Surrogate-model predictions for real and hypothetical materials (not calculations)

[ML-r²SCAN] amorphous Hf41Al29W18Zr12 (remark: a learned potential made the glass; the modulus is about 15% above a fully relaxed glass's): elastic modulus (E) = 123 GPa
[ML-r2SCAN+rVV10] glassy Si–C (34 at.% Si and 66 at.% C, 2.637 g/cc) (remark: a learned potential made the glass): elastic modulus (E) = 248 GPa
[ML-r2SCAN+rVV10] amorphous Zn68Ga32 oxide (remark: a learned potential made the glass): elastic modulus (E) = 92 GPa
[ML-r2SCAN+rVV10] glassy yttrium aluminum zirconium oxynitride (Al/(Y+Al+Zr) = 0.39, Zr/(Y+Al+Zr) = 0.03, N/(N+O) = 0.31) (remark: a learned potential made the glass): elastic modulus (E) = 123 GPa
[ML-r2SCAN+rVV10] glassy silicon aluminum tantalum oxynitride (Al/(Si+Al+Ta) = 0.19, Ta/(Si+Al+Ta) = 0.17, N/(N+O) = 0.32) (remark: a learned potential made the glass): elastic modulus (E) = 125 GPa
[ML-r2SCAN+rVV10] amorphous Si73Y27 oxide (remark: a learned potential made the glass): elastic modulus (E) = 76 GPa
[ML-r2SCAN+rVV10] amorphous Ag40As34Se26 (remark: a learned potential made the glass): elastic modulus (E) = 38.0 GPa
[ML-r2SCAN+rVV10] amorphous Ga17Bi7Se76 (remark: a learned potential made the glass): elastic modulus (E) = 19.5 GPa